CuBi2Ta2O9 (I4/mmm) was studied in ML-r2SCAN meta-GGA, where its r2SCAN-calculated ε<sub>inf</sub> equals 6.13.

orthorhombic In<sub>2</sub>GeSe<sub>5</sub> (Ima2) was studied in ML-r²SCAN and r²SCAN+rVV10, where its electronic contribution to the dielectric constant equals 6.68.

Within ML-r²SCAN and r²SCAN+rVV10, hexagonal RbAs<sub>4</sub>O<sub>6</sub>I (P6/mmm) is found to have an electronic contribution to the dielectric constant of 4.07.

monoclinic CuBO<sub>5</sub>Ta (P2<sub>1</sub>/c) was studied in ML-r²SCAN and HSE06, where its electronic contribution to the dielectric constant equals 4.06.